Estimates for ideal, clean interfaces

the hexagonal WC(11-20)/orthorhombic SrZnO2(100) interface was studied in ML-predicted r²SCAN+rVV10 (remark: this method failed a lab check: work of separation), where its work of separation equals 1.4 J/m².

Within ML-predicted r²SCAN+rVV10, the hexagonal LaSeF(10-12)/rhombohedral RbSmO2(10-11) interface is found to have a work of separation of 0.9 J/m².